Estimates for ideal, clean interfaces

ML-r2SCAN+rVV10 gives Ru (0001) on a wolframite-type MgWO₄ (1̄11) substrate (remark: this method failed a lab check: a work of adhesion's change between two substrates) a work of separation of 1.3 J/m².

ML-r2SCAN+rVV10 gives the V₃Sb (111)/ThNi₂ (0001) interface a work of separation of 4.9 J/m².

ML-r2SCAN+rVV10 predicts that the BiTaO₄ (010)/LaInO₃ (110) interface has a work of separation of 1.1 J/m².

ML-r2SCAN+rVV10 predicts that the TiAl (001)/Cu₂ZnSnS₄ (001) interface (remark: this method failed a lab check: work of separation) has a work of separation of 4 J/m².

ML-r2SCAN+rVV10 gives the ZrAl₃ (101)/Ge (110) interface (remark: this method failed a lab check: work of separation) a work of separation of 2.4 J/m².

ML-r2SCAN+rVV10 predicts that Pna21 LiB3O5(100) on Fm-3m Xe(110) has a work of separation of 0.2 J/m².

ML-r2SCAN+rVV10 predicts that the BaAg₂ (011)/MoB₂ (011̄2) interface has a work of separation of 1.9 J/m².

ML-r2SCAN+rVV10 predicts that P63/mmc RhTe(10-11) on Pmmn RuB2(110) has a work of separation of 2.8 J/m².

ML-r2SCAN+rVV10 gives the Y₃Ge₅ (001)/SrPd₂ (100) interface a work of separation of 2.6 J/m².

ML-r2SCAN+rVV10 gives Pt (111) on an anti-CdI2-type Nb₂C (011̄1) substrate (remark: this method has passed no lab check, and failed one on pairs that react) a work of separation of 4.6 J/m².

ML-r2SCAN+rVV10 gives the Ta (110)/Cs (110) interface a work of separation of 0.8 J/m².

ML-r2SCAN+rVV10 gives the TiPtGe (100)/BaO₂ (001) interface a work of separation of 0.9 J/m².